Machine-learning estimates, not calculations

formula; method; work of separation [J/m²]
NdNbO₄(010)/ScPO₄(110) interface; ML-predicted r2SCAN+rVV10; 1.13